Estimates, from a fitted model

For each compound: ML-estimated Young modulus [gigapascals]; ML-estimated shear modulus [gigapascals]
Ti0.95Zr0.05: 115 44.0
C₂Fe₃: 252 99